| Compound | Symmetry | Functional | Static dielectric constant ε0 |
|---|---|---|---|
| PbNi(SO₄)₂ | P4/mbm | ML-r2SCAN+U and HSE06 | 15 |
| NdYAsPO₈ | Pnma | ML-PBE0 | 11 |
| MgPb2O5 | Cmcm | ML-DFT-r2SCAN | 14 |
| Sr₃Al₄O₉ | Cmm2 | ML-r2SCAN0 | 8 |
| SnInBr₃ | Pnma | ML-r2SCAN+U+rVV10 and PBEsol+U | 35 |
| Na₂Co(H₂P₂O₇)₂·4H₂O | P2₁/m | ML-r2SCAN+U and HSE06 | 5.4 |
| MgCoAlO₄ | P31m | ML-r2SCAN+U and HSE06 | 8 |
| Cs₃AgTe₂ | R-3c | ML-r2SCAN and r2SCAN+rVV10 | 6.3 |